Estimates, from a fitted model

Table. ML-estimated fundamental band gap [electron volts].
Sr2Si0.85Ge0.15 [Pnma, orthorhombic] = 1.07
Rb3Bi1.96Sb0.04Cl9 = 2.96
barium holmium titanium sulfide Ba6Ho2Ti4S17 = 0.96
EuLiSbSe4 = 0.99
Co0.06Cu5.94AsS5Br = 1.47
BiI0.6Br0.4O = 1.83
Al3ErSSe8Sr3 = 3.01
BiOBr0.3I0.7 [P4/nmm, tetragonal] = 1.80